Task: estimate the ML-r²SCAN result for orthorhombic Mg2Be3Te5 [Cmc2_1].
Answer: atomization energy per atom 3.26 eV per atom

Q: What does ML-r²SCAN+rVV10 give for orthorhombic PuOF2 [Pnma]?
A: The atomization energy per atom is 5.90 eV per atom.

Task: estimate the ML-r²SCAN result for SrCa3Hf4Sc4Rh8 [P3].
Answer: atomization energy per atom 5.35 eV per atom

Task: estimate the ML-r²SCAN result for hexagonal CrRu2Ir [P-6m2].
Answer: atomization energy per atom 5.87 eV per atom

Q: What does ML-r²SCAN give for tetragonal CrPd2Zn2 [P4/nmm]?
A: The atomization energy per atom is 3.25 eV per atom.

Task: estimate the ML-r²SCAN result for orthorhombic YCu2Au3 [Imm2].
Answer: atomization energy per atom 4.13 eV per atom

Q: What does ML-r²SCAN give for orthorhombic Sr2C5 [Cmcm]?
A: The atomization energy per atom is 6.09 eV per atom.

Q: What does ML-r²SCAN give for orthorhombic SrRh2Zn [Pnma]?
A: The atomization energy per atom is 3.87 eV per atom.

Q: What does ML-r²SCAN give for trigonal Sr3Pt19Rh2 [P-3m1]?
A: The atomization energy per atom is 5.58 eV per atom.

Q: What does ML-r²SCAN give for hexagonal Ba2CaSnBO3F5 [P6mm]?
A: The atomization energy per atom is 5.56 eV per atom.

Task: estimate the ML-r²SCAN result for monoclinic Mg4W4Mo3 [C2/m].
Answer: atomization energy per atom 4.97 eV per atom

Task: estimate the ML-r²SCAN result for cubic MgFePdPt [F-43m].
Answer: atomization energy per atom 4.46 eV per atom

Task: estimate the ML-r²SCAN result for orthorhombic RhCu2Pd3 [Cmmm].
Answer: atomization energy per atom 4.27 eV per atom

Task: estimate the ML-r²SCAN result for triclinic Ba3MoOSe4 [P-1].
Answer: atomization energy per atom 4.68 eV per atom

Task: estimate the ML-r²SCAN+rVV10 result for monoclinic RhBi2 [C2/m].
Answer: atomization energy per atom 3.79 eV per atom

Q: What does ML-r²SCAN give for monoclinic Th3CuY [C2/m]?
A: The atomization energy per atom is 5.12 eV per atom.

Task: estimate the ML-r²SCAN result for monoclinic Zn2Ta2Pt [C2/m].
Answer: atomization energy per atom 5.28 eV per atom

Q: What does ML-r²SCAN give for rhombohedral La2Al3Si [R-3m]?
A: The atomization energy per atom is 4.49 eV per atom.

Task: estimate the ML-r²SCAN+rVV10 result for triclinic (AsH3)(H2O)3(As4O4)4 [P1].
Answer: atomization energy per atom 3.77 eV per atom

Task: estimate the ML-r²SCAN result for hexagonal Sr2TaGe13Pd2Pt3 [P6_3/mmc].
Answer: atomization energy per atom 4.50 eV per atom

Q: What does ML-r²SCAN+rVV10 give for monoclinic Rb2BaI4 [C2/m]?
A: The atomization energy per atom is 3.18 eV per atom.

Task: estimate the ML-r²SCAN result for CaCuAgGe2 [I-4m2].
Answer: atomization energy per atom 3.66 eV per atom

Task: estimate the ML-r²SCAN result for tetragonal Ta2Mn2TcRu2 [I-4m2].
Answer: atomization energy per atom 6.21 eV per atom

Task: estimate the ML-r²SCAN result for tetragonal SrMnGe2Si [I4mm].
Answer: atomization energy per atom 3.79 eV per atom

Q: What does ML-r²SCAN give for rhombohedral VCo2Ni [R-3m]?
A: The atomization energy per atom is 4.79 eV per atom.

Q: What does ML-r²SCAN give for triclinic GaTi2MoN5 [P-1]?
A: The atomization energy per atom is 5.70 eV per atom.

Q: What does ML-r²SCAN+rVV10 give for orthorhombic Y5Sc15As12P8 [Cmmm]?
A: The atomization energy per atom is 5.39 eV per atom.

Task: estimate the ML-r²SCAN result for Ca2Rh3Ru3B4 [P2/m].
Answer: atomization energy per atom 5.87 eV per atom

Q: What does ML-r²SCAN+rVV10 give for tetragonal Al3Fe12Ni3Bi4N4 [P4/m]?
A: The atomization energy per atom is 4.46 eV per atom.

Task: estimate the ML-r²SCAN+rVV10 result for monoclinic InCoMo2O5 [C2/c].
Answer: atomization energy per atom 5.38 eV per atom

Task: estimate the ML-r²SCAN result for Ca2ScIr2 [C2/c].
Answer: atomization energy per atom 5.08 eV per atom

Q: What does ML-r²SCAN+rVV10 give for cubic Ba4BiTe3 [Pm-3m]?
A: The atomization energy per atom is 4.10 eV per atom.